Values estimated by a neural network for real and hypothetical materials:

| compound | space group | case | functional | remark | result |
|---|---|---|---|---|---|
| monolayer α-In2Se3 (octahedral In down) on NiSi2(110) | - | - | ML-r²SCAN+rVV10 | - | unrelaxed work of separation 0.71 J/m² |
| triclinic YMoO4 | P-1 | temperature: 300 | ML-r2SCAN | - | mean lattice thermal conductivity with one isotope of each element at 300 K by the Boltzmann equation in r2SCAN 6.1 W/(m K) |
| amorphous Hf94Au6 oxide | - | - | ML-r²SCAN with HSE06's shift | a learned potential made the glass; this method failed a lab check | estimated Tauc gap 4.73 eV |
| Ir | Fm-3m | dilute Cu solute | ML-r2SCAN | - | heat of solution from its element 0.48 eV |